cubic PbSe(100)/monoclinic LaVO4(001) heterojunction; ML-r²SCAN+rVV10 with HSE06 band edges; hole barrier from PbSe into LaVO4: 3.92 eV
tetragonal CuInSe2(101)/trigonal SnSe2(0001) heterojunction; ML-r²SCAN+rVV10 with HSE06 band edges; hole barrier from CuInSe2 into SnSe2: 0.56 eV
rhombohedral La2GeI2(0001)/tetragonal SnO(001) heterojunction; ML-r²SCAN+rVV10 with HSE06 band edges; hole barrier from La2GeI2 into SnO: -0.60 eV
rhombohedral Y6WO12(10-11)/Hg2V2O7(021) (C2/m) heterojunction; ML-r²SCAN+rVV10 with HSE06 band edges; hole barrier from Y6WO12 into Hg2V2O7: 0.05 eV
cubic KZnF3(110)/tetragonal BiOI(001) heterojunction; ML-r²SCAN+rVV10 with HSE06 band edges; hole barrier from KZnF3 into BiOI: -2.11 eV
trigonal Ag2BaS2(0001)/tetragonal BaTiO3(210) heterojunction; ML-r²SCAN+rVV10 with HSE06 band edges; hole barrier from Ag2BaS2 into BaTiO3: 1.01 eV
cubic CaS(100)/cubic TlCl(110) heterojunction; ML-r²SCAN+rVV10 with HSE06 band edges; hole barrier from CaS into TlCl: 0.42 eV
cubic BaF2(111)/SnSe(100) (Pnma) heterojunction; ML-r²SCAN+rVV10 with HSE06 band edges; hole barrier from BaF2 into SnSe: -4.74 eV
orthorhombic SrSi6N8(100)/tetragonal CuGaS2(101) heterojunction; ML-r²SCAN+rVV10 with HSE06 band edges; hole barrier from SrSi6N8 into CuGaS2: -1.49 eV
hexagonal Sc2O2S(0001)/cubic GaSb(100) heterojunction; ML-r²SCAN+rVV10 with HSE06 band edges; hole barrier from Sc2O2S into GaSb: -2.59 eV
rhombohedral RbTmS2(10-14)/cubic OsSi(100) heterojunction; ML-r²SCAN+rVV10 with HSE06 band edges (remark: 4f levels left out); hole barrier from RbTmS2 into OsSi: -1.77 eV
cubic ZnSe(110)/tetragonal Ba2ZrO4(001) heterojunction; ML-r²SCAN+rVV10 with HSE06 band edges; hole barrier from ZnSe into Ba2ZrO4: 0.98 eV
trigonal Pr2O2S(01-11)/cubic Ge(110) heterojunction; ML-r²SCAN+rVV10 with HSE06 band edges (remark: 4f levels left out); hole barrier from Pr2O2S into Ge: -2.51 eV
TiO2(100) (P42/mnm)/orthorhombic YScO3(110) heterojunction; ML-r²SCAN+rVV10 with HSE06 band edges; hole barrier from TiO2 into YScO3: 0.36 eV
P-4m2 AlInP2(100) [zincblende (110)] on Fdd2 Ba3P4(110); ML-r²SCAN+rVV10 with HSE06 band edges; hole barrier from AlInP2 into Ba3P4: -0.65 eV
tetragonal Ba4Sb2O(001)/tetragonal Ba2SnO4(001) heterojunction; ML-r²SCAN+rVV10 with HSE06 band edges; hole barrier from Ba4Sb2O into Ba2SnO4: 3.11 eV
orthorhombic Rh2O3(100)/rhombohedral ZnTiO3(10-14) heterojunction; ML-r²SCAN+rVV10 with HSE06 band edges; hole barrier from Rh2O3 into ZnTiO3: 1.88 eV
tetragonal ZnCN2(110)/cubic InP(111)A heterojunction, coincidence cell 2; ML-r²SCAN+rVV10 with HSE06 band edges; hole barrier from ZnCN2 into InP: -1.59 eV
cubic Mg2Ge(111)/trigonal Te(10-10) heterojunction; ML-r²SCAN+rVV10 with HSE06 band edges; hole barrier from Mg2Ge into Te: 0.05 eV
orthorhombic ZnAs(001)/tetragonal Bi2O2Te(112) heterojunction; ML-r²SCAN+rVV10 with HSE06 band edges; hole barrier from ZnAs into Bi2O2Te: 0.36 eV
hexagonal WSe2(0001)/cubic BaSnO3(110) heterojunction, coincidence cell 3; ML-r²SCAN+rVV10 with HSE06 band edges; hole barrier from WSe2 into BaSnO3: 2.44 eV
cubic BeSe(110)/orthorhombic ZrGeTe4(010) heterojunction; ML-r²SCAN+rVV10 with HSE06 band edges; hole barrier from BeSe into ZrGeTe4: -1.43 eV
Fm-3m HfO2(111) on P42/mnm GeO2(100); ML-r²SCAN+rVV10 with HSE06 band edges; hole barrier from HfO2 into GeO2: 0.51 eV
Cmce P(010) on R-3m SrZrN2(10-14); ML-r²SCAN+rVV10 with HSE06 band edges; hole barrier from P into SrZrN2: 0.19 eV